Nd2SrO4 (#227), iodine replacing oxygen
functional: ML-DFT-HSE06
remark: further charges may be stable; 4f levels left out
(0/-) acceptor level above the valence band: 4.9 eV

Pd3Rb2Se4 (#70), arsenic replacing selenium
functional: ML-r2SCAN+rVV10 with HSE06 band edges
remark: further charges may be stable
(0/-) acceptor level above the valence band: 0.7 eV

ordered W0.5Mo0.5S2 (#164), niobium replacing tungsten
functional: ML-r2SCAN+rVV10 with HSE06 band edges
remark: further charges may be stable
(0/-) acceptor level above the valence band: 0.1 eV

Ba2Si3O8 (dibarium trisilicate) (#4), aluminum replacing silicon
functional: ML-DFT-HSE06
remark: further charges may be stable
(0/-) acceptor level above the valence band: 1.1 eV

HgMgLa2Te5 (#36), lithium replacing mercury
functional: ML-DFT-HSE06
remark: further charges may be stable
(0/-) acceptor level above the valence band: 0.0 eV

Mg8Al5N10I (Imma), I vacancy
functional: ML-DFT-HSE06
remark: further charges may be stable
(0/-) acceptor level above the valence band: 3.4 eV

KBi2CuS4 (Cmc21), N on S's site
functional: ML-r2SCAN with HSE06 band edges
remark: further charges may be stable
(0/-) acceptor level above the valence band: 0.3 eV

CuZn2Cs3Si2Te4S4 (#1), cobalt replacing zinc
functional: ML-r2SCAN with HSE06 band edges
remark: further charges may be stable
(0/-) acceptor level above the valence band: 1.8 eV

WO3 (tungstia) (#11), tantalum replacing tungsten
functional: ML-DFT-HSE06
remark: further charges may be stable
(0/-) acceptor level above the valence band: 1.1 eV

RuSnBaO5 (#166), oxygen-site vacancy
functional: ML-DD-RSH-CAM
remark: further charges may be stable
(0/-) acceptor level above the valence band: 2.5 eV

Au2MgF8 (#14), nickel replacing magnesium
functional: ML-r2SCAN with HSE06 band edges
remark: further charges may be stable
(0/-) acceptor level above the valence band: 4.1 eV

AlCdCuS3 (#8), sulfur-site vacancy
functional: ML-r2SCAN with HSE06 band edges
remark: further charges may be stable
(0/-) acceptor level above the valence band: 1.7 eV

TaOF3 (tantalum oxide trifluoride) (#87), fluorine-site vacancy
functional: ML-DFT-HSE06
remark: further charges may be stable
(0/-) acceptor level above the valence band: 5.9 eV

InSb2S4Cl (#12), magnesium replacing indium
functional: ML-DFT-HSE06
remark: further charges may be stable
(0/-) acceptor level above the valence band: 0.0 eV

ScYS3 (#11), magnesium replacing scandium
functional: ML-DFT-HSE06
remark: further charges may be stable
(0/-) acceptor level above the valence band: 0.1 eV

ordered WSe0.5S1.5 (#6), niobium replacing tungsten
functional: ML-DFT-HSE06
remark: further charges may be stable
(0/-) acceptor level above the valence band: 0.1 eV